Formula, Functional, Remark, Electron barrier [eV]
ScPd3 on ZnTe(110), ML-r²SCAN with HSE06 band edges, this method failed a lab check, 0.98
interface between TaSi2 and Ge(111), ML-r²SCAN with HSE06 band edges, this method failed a lab check, 0.61
interface between NbH2 and GaP(110), ML-r²SCAN with HSE06 band edges, this method failed a lab check, 1.08
interface between VSn2 and N-terminated diamond(001), ML-r²SCAN with HSE06 band edges, this method failed a lab check, 3.32
interface between ErAu and α-Ga2O3(0001), ML-r²SCAN with HSE06 band edges, this method failed a lab check; 4f levels left out, -0.04
interface between WIr3 and InAlP2(001), ML-r²SCAN with HSE06 band edges, this method failed a lab check, 1.07
TiSb on InP(001), ML-r²SCAN with HSE06 band edges, this method failed a lab check, 0.24
ScPt on AlGaSb2(001), ML-r²SCAN with HSE06 band edges, this method failed a lab check, 0.33
interface between HfB2 and Ge(111), ML-r²SCAN with HSE06 band edges, this method failed a lab check, 0.59
"interface between HfRh3 and Si(001), with Sb segregation", ML-r²SCAN with HSE06 band edges, this method failed a lab check, 0.50
interface between ErZn12 and c-BN(110), ML-r²SCAN with HSE06 band edges, this method failed a lab check; 4f levels left out, 2.40
interface between PtSn and c-BN(001), ML-r²SCAN with HSE06 band edges, this method failed a lab check, 3.35
HfPd3 on α-Ga2O3(0001), ML-r²SCAN with HSE06 band edges, this method failed a lab check, 0.69
interface between PtAl2 and AlGaSb2(001), ML-r²SCAN with HSE06 band edges, this method failed a lab check, 0.48
interface between Nb3Pt and 4H-SiC(0001), ML-r²SCAN with HSE06 band edges, this method failed a lab check, 0.94
Hf3Si2 on β-Ga2O3(010), ML-r²SCAN with HSE06 band edges, this method failed a lab check, 0.12